Estimates from a network trained on simulations for real and hypothetical materials:

| Crystal | Symmetry | System | Functional | Remark | Result |
|---|---|---|---|---|---|
| SnRh2Mg3 | P4/mmm | V_Mg× defect, Mg-rich limit | ML-r²SCAN | - | E_f 1.37 eV |
| In0.375Ga0.625As0.75P0.25/Al0.375Ga0.625As0.625Sb0.375 heterostructure, coherently strained to (110)-oriented GaAs0.875P0.125 | - | - | ML-HSE06 with spin–orbit coupling | this method failed a lab check | CBM of the second layer relative to the first layer 0.25 eV |
| W7Fe | Im-3m | Fe and W on each other's sites, charge: 0 | ML-r²SCAN | - | formation energy of a close antisite pair 0.49 eV |
| Ag(111) coating on La-terminated La2SiO5(010) | - | - | ML-r²SCAN+rVV10 | this method failed a lab check | work of separation (WoS) 0.69 J/m² |
| InAs/Mg0.625Cd0.375Se heterostructure, coherently strained to (110)-oriented InAs | - | - | ML-HSE06 with spin–orbit coupling | this method failed a lab check | CBM of the second layer relative to the first layer 0.84 eV |
| CrRb4AsS5 | P2_13 | - | ML-r²SCAN+rVV10 | - | κ_L (avg., isotopically pure, 300 K, r2SCAN-BTE) 0.42 W/(m K) |
| FeB2O4 | P-1 | (001)-oriented surface | ML-r²SCAN+U+rVV10 | - | γ_surf 0.64 J/m² |
| MgGa2Se2S2 | Cccm | - | ML-HSE06 | - | high-frequency relative permittivity 5.50 |
| ZnCo3Si4 | Pm | (010)-oriented surface | ML-r²SCAN | - | electron work function 4.68 eV |
| glassy Ge22As50Se28 | - | - | ML-r²SCAN+rVV10 | a learned potential made the glass | formation energy 0.00 eV/atom |
| Sn4Zr3Er2 | C2/m | - | ML-r²SCAN | 4f levels left out | estimated band gap 0.00 eV |
| TiCaO3 | P4mm | - | ML-r²SCAN | without LO-TO splitting | highest-frequency Γ mode without LO–TO splitting 732 cm⁻¹ |